These calculated values have been blurred a little, so none is exact

monoclinic hafnium dioxide, (F_O–Al_Hf) defect complex
functional: approximate HSE06
binding energy (positive if they attract) (Al_Hf(0) + F_O(+1) → Al_Hf–F_O(+1)): 0.4 eV

aluminium nitride (AlN), (H_i–C_N) defect complex
functional: approximate HSE06
binding energy (positive if they attract) (between neutral defects): 4.17 eV